# Output of a DFT surrogate for possibly hypothetical materials (not first-principles results)

[ML-HSE06] Bi2 O7 Si2 (P4_12_12): predicted VBM–CBM gap = 4.41 eV
[ML-HSE06] O20 Sn9 Zr1 (Cmmm): predicted VBM–CBM gap = 3.12 eV
[ML-HSE06] Y4SnGeS2 (I-4m2): predicted VBM–CBM gap = 0.00 eV
[ML-HSE06] Br1 Sb1 Te1 (F-43m): predicted VBM–CBM gap = 1.42 eV
[ML-HSE06+D3] NbSH (P-3m1): predicted VBM–CBM gap = 0.11 eV
[ML-HSE06] NaCeSn2Se4 (P2/m): predicted VBM–CBM gap = 1.58 eV
[ML-HSE06] C12H18CdN2O6 (C2/c): predicted VBM–CBM gap = 5.35 eV
[ML-HSE06] KSrTaS4 (P-6): predicted VBM–CBM gap = 3.25 eV
[ML-HSE06+D3] Bi2 Pb2 S1 Te4 (P-3m1): predicted VBM–CBM gap = 0.76 eV
[ML-HSE06] Cs4NaLa3O12 (P-1): predicted VBM–CBM gap = 4.16 eV
[ML-HSE06] As4 Mg1 (P2_1/c): predicted VBM–CBM gap = 0.73 eV
[ML-HSE06] Au1 Br1 Te2 (C222_1): predicted VBM–CBM gap = 0.46 eV